## tetragonal tantalum iron rhodium fluoride TaFe<sub>2</sub>RhF<sub>11</sub> in No. 139, neutral Va<sub>F</sub> defect, F-rich conditions
ML-r2SCAN+U results
net moment change: 0.86 Bohr magnetons

## NdNiO3 in Pnma, neutral Nd vacancy, Nd-rich
ML-r2SCAN+U results
remark: 4f moments left out
net moment change: -3.04 Bohr magnetons

## orthorhombic calcium aluminum oxide Ca<sub>3</sub>Al<sub>4</sub>O<sub>9</sub> in No. 35, neutral Va<sub>O</sub> defect, O-rich conditions
ML-r2SCAN results
net moment change: 0.00 Bohr magnetons

## monoclinic manganese cerium oxide MnCeO<sub>3</sub> in No. 15, neutral Va<sub>Ce</sub> defect, Ce-rich conditions
ML-r2SCAN+U results
net moment change: 0.45 Bohr magnetons

## rhombohedral La<sub>2</sub>Sr<sub>2</sub>TeS<sub>3</sub> in No. 160, neutral Va<sub>La</sub> defect, La-rich conditions
ML-r2SCAN results
net moment change: 0.00 Bohr magnetons

## rhombohedral cobalt rubidium telluride CoRbTe<sub>3</sub> in No. 148, neutral Va<sub>Rb</sub> defect, Rb-rich conditions
ML-r2SCAN+rVV10 results
net moment change: 0.19 Bohr magnetons

## orthorhombic zirconium vanadium antimonide ZrVSb in No. 62, neutral Va<sub>V</sub> defect, V-rich conditions
ML-r2SCAN results
net moment change: 2.22 Bohr magnetons

## tetragonal CuCaSeF in No. 129, neutral Va<sub>Ca</sub> defect, Ca-rich conditions
ML-r2SCAN results
net moment change: 0.00 Bohr magnetons

## LaMgO3 in R-3c, neutral O vacancy, O-rich
ML-r2SCAN+U results
net moment change: -0.35 Bohr magnetons

## BaGe7Te6Se2 in P21, neutral Te vacancy, Te-rich
ML-r2SCAN+rVV10 results
net moment change: 0.00 Bohr magnetons

## CaSO4 in Cmcm, neutral O vacancy, O-rich
ML-r2SCAN results
net moment change: 0.00 Bohr magnetons

## tetragonal niobium chloride NbCl<sub>3</sub> in No. 139, neutral Va<sub>Cl</sub> defect, Cl-rich conditions
ML-r2SCAN results
net moment change: 1.01 Bohr magnetons